{"formula": "silicon disulfide (SiS2)", "sg": "P21/c", "case": "Cl(S)", "xc": "ML-HSE06", "remark": "further charges may be stable", "transition level ε(0/+1) measured from the VBM [eV]": 2.54}
{"formula": "Sr2Mg2Sn3O10", "sg": "P-1", "case": "K(Sr)", "xc": "ML-DD-RSH-CAM", "remark": "further charges may be stable", "transition level ε(0/+1) measured from the VBM [eV]": 1.40}
{"formula": "Be2SnSiAs4", "sg": "I-4", "case": "N(Sn)", "xc": "ML-HSE06", "remark": "further charges may be stable", "transition level ε(0/+1) measured from the VBM [eV]": 0.27}
{"formula": "BaLa2ZnO5", "sg": "I4/mcm", "case": "O vacancy", "xc": "ML-r2SCAN+rVV10 with HSE06 band edges", "remark": "further charges may be stable", "transition level ε(0/+1) measured from the VBM [eV]": 3.68}
{"formula": "Sr4Nb2O9", "sg": "P63/m", "case": "La on Sr's site", "xc": "ML-r2SCAN with HSE06 band edges", "remark": "further charges may be stable", "transition level ε(0/+1) measured from the VBM [eV]": 4.35}
{"formula": "MgBeSn2As4", "sg": "I-4", "case": "Ga(Be)", "xc": "ML-r2SCAN+rVV10 with HSE06 band edges", "remark": "further charges may be stable", "transition level ε(0/+1) measured from the VBM [eV]": 1.27}
{"formula": "CuIr2PS2", "sg": "I-4m2", "case": "H(i)", "xc": "ML-HSE06", "remark": "further charges may be stable", "transition level ε(0/+1) measured from the VBM [eV]": 1.05}
{"formula": "BaMg2Sb2", "sg": "P-3m1", "case": "Al(Mg)", "xc": "ML-r2SCAN+rVV10 with HSE06 band edges", "remark": "further charges may be stable", "transition level ε(0/+1) measured from the VBM [eV]": 1.35}
{"formula": "Sr3Zn2P4", "sg": "R-3", "case": "Vac(P)", "xc": "ML-DD-RSH-CAM", "remark": "further charges may be stable", "transition level ε(0/+1) measured from the VBM [eV]": 0.83}
{"formula": "lithium orthotantalate (Li3TaO4)", "sg": "C2/m", "case": "Cl(O)", "xc": "ML-r2SCAN with HSE06 band edges", "remark": "further charges may be stable", "transition level ε(0/+1) measured from the VBM [eV]": 4.54}
{"formula": "Ba3Sn2", "sg": "P43212", "case": "Al(Sn)", "xc": "ML-r2SCAN with HSE06 band edges", "remark": "further charges may be stable", "transition level ε(0/+1) measured from the VBM [eV]": 0.20}
{"formula": "Sr2Ca3Cd3O8", "sg": "R-3m", "case": "N(O)", "xc": "ML-HSE06", "remark": "further charges may be stable", "transition level ε(0/+1) measured from the VBM [eV]": 0.85}